ZnCO$_3$(10-14) grown on t-HfO$_2$(001) was studied in ML-r2SCAN+rVV10 with HSE06 band edges, where its valence offset (film less substrate) equals 0.45 eV.
SrIn$_2$P$_2$(10-10) grown on GaAs(111)B, fit 2 was studied in ML-r2SCAN+rVV10 with HSE06 band edges, where its valence offset (film less substrate) equals 0.61 eV.
Within ML-r2SCAN+rVV10 with HSE06 band edges, KLuS$_2$(10-14) grown on ZnSnAs$_2$(110) is found to have a valence offset (film less substrate) of -1.29 eV.
Within ML-r2SCAN+rVV10 with HSE06 band edges, ScAlN$_2$(010) [wurtzite (10-10)] grown on MgAl$_2$O$_4$(111) is found to have a valence offset (film less substrate) of 2.47 eV.
Within ML-r2SCAN+rVV10 with HSE06 band edges, SrN$_2$O$_6$(100) grown on ZnGeP$_2$(101), fit 3 is found to have a valence offset (film less substrate) of -4.30 eV.
Within ML-r2SCAN+rVV10 with HSE06 band edges, NaYS$_2$(0001) grown on ZnF$_2$(100), fit 2 is found to have a valence offset (film less substrate) of 5.29 eV.
Within ML-r2SCAN+rVV10 with HSE06 band edges, PdF$_4$(100) grown on ZnTe(110) is found to have a valence offset (film less substrate) of -1.94 eV.
Within ML-r2SCAN+rVV10 with HSE06 band edges, R-3 MnTiO3(0001) on P63/mmc WSe2(0001) is found to have a valence offset (film less substrate) of -0.20 eV.
Within ML-r2SCAN+rVV10 with HSE06 band edges, Li$_2$S(110) grown on Be$_3$W$_2$O$_9$(10-2) [P2$_1$/m] is found to have a valence offset (film less substrate) of 2.21 eV.
Pnnm FeP2(010) on C2/c LaNbO4(010) was studied in ML-r2SCAN+rVV10 with HSE06 band edges, where its valence offset (film less substrate) equals 2.63 eV.
Within ML-r2SCAN+rVV10 with HSE06 band edges, F-43m ZnTe(100) on P-1 Nb2Se9(001) is found to have a valence offset (film less substrate) of 0.61 eV.
Within ML-r2SCAN+rVV10 with HSE06 band edges, NaBr(110) grown on Dy$_2$O$_2$Se(103) [I4/mmm] (remark: 4f levels left out) is found to have a valence offset (film less substrate) of -2.31 eV.
Within ML-r2SCAN+rVV10 with HSE06 band edges, Fm-3m LiCl(100) on P42/mnm SnO2(100), fit 2 is found to have a valence offset (film less substrate) of 0.95 eV.
ZrGeO$_4$(001) grown on PbPo(100) was studied in ML-r2SCAN+rVV10 with HSE06 band edges, where its valence offset (film less substrate) equals -4.32 eV.
Within ML-r2SCAN+rVV10 with HSE06 band edges, Ca$_3$V$_2$O$_8$(100) grown on Si$_3$Ge(210) [diamond structure (310)] is found to have a valence offset (film less substrate) of -4.13 eV.
ε-GaSe(0001) grown on CaBr$_2$(100) was studied in ML-r2SCAN+rVV10 with HSE06 band edges, where its valence offset (film less substrate) equals 2.87 eV.
Within ML-r2SCAN+rVV10 with HSE06 band edges, Sb$_2$Te$_3$(0001) grown on CuInSe$_2$(101) is found to have a valence offset (film less substrate) of 0.45 eV.
Within ML-r2SCAN+rVV10 with HSE06 band edges, InGaN$_2$(100) [wurtzite (11-20)] grown on Gd$_2$Ti$_2$O$_7$(100) (remark: 4f levels left out) is found to have a valence offset (film less substrate) of 1.76 eV.
BAs(111)B grown on NaBr(110) was studied in ML-r2SCAN+rVV10 with HSE06 band edges, where its valence offset (film less substrate) equals 2.41 eV.
I4/mmm Ba2ZrS4(001) on F-43m BeS(110) was studied in ML-r2SCAN+rVV10 with HSE06 band edges, where its valence offset (film less substrate) equals 0.61 eV.
V$_2$O$_5$(001) [C2/c] grown on Ge(100) was studied in ML-r2SCAN+rVV10 with HSE06 band edges, where its valence offset (film less substrate) equals -2.53 eV.
HfS$_3$(001) grown on ZnCr$_2$O$_4$(100) was studied in ML-r2SCAN+rVV10 with HSE06 band edges, where its valence offset (film less substrate) equals 1.17 eV.
Within ML-r2SCAN+rVV10 with HSE06 band edges, InSe(0001) [P-6m2] grown on CdSnAs$_2$(110) is found to have a valence offset (film less substrate) of -0.55 eV.
BaMg$_2$Bi$_2$(10-11) grown on SiC(110) [F-43m] was studied in ML-r2SCAN+rVV10 with HSE06 band edges, where its valence offset (film less substrate) equals 1.63 eV.
Fddd SrN6(001) on P42/nmc ZrO2(100), fit 3 was studied in ML-r2SCAN+rVV10 with HSE06 band edges, where its valence offset (film less substrate) equals 0.48 eV.
CaZrO$_3$(010) grown on monoclinic HfZrO$_4$(102) [ferroelectric hafnia (210)] was studied in ML-r2SCAN+rVV10 with HSE06 band edges, where its valence offset (film less substrate) equals -0.07 eV.
InGaAs$_2$(100) [zincblende (110)] grown on K$_3$AuO(100) was studied in ML-r2SCAN+rVV10 with HSE06 band edges, where its valence offset (film less substrate) equals 0.10 eV.
BaTe(100) grown on SiC(111)B [F-43m] was studied in ML-r2SCAN+rVV10 with HSE06 band edges, where its valence offset (film less substrate) equals -0.03 eV.
Within ML-r2SCAN+rVV10 with HSE06 band edges, IrF$_3$(01-12) grown on K$_2$MgH$_4$(001) is found to have a valence offset (film less substrate) of -0.03 eV.
CaB$_2$O$_4$(001) grown on rhombohedral BaTiO$_3$(11-20) was studied in ML-r2SCAN+rVV10 with HSE06 band edges, where its valence offset (film less substrate) equals -0.21 eV.
SrF$_2$(110) grown on SnO(001) was studied in ML-r2SCAN+rVV10 with HSE06 band edges, where its valence offset (film less substrate) equals -4.48 eV.
LiBr(100) grown on WS$_2$(0001) was studied in ML-r2SCAN+rVV10 with HSE06 band edges, where its valence offset (film less substrate) equals -1.63 eV.